formula	space group	method	Abbe number
MnIrF5	C2/c	ML-r2SCAN+U shifted to the HSE06 gap	22
trigonal AsCl6CsPb	P312	ML-r2SCAN shifted to the HSE06 gap + spin-orbit coupling	15
LiSrAlF6	P321	ML-r2SCAN shifted to the HSE06 gap	124
PrAl2Ge3IO14	Pbcm	ML-r2SCAN shifted to the HSE06 gap	47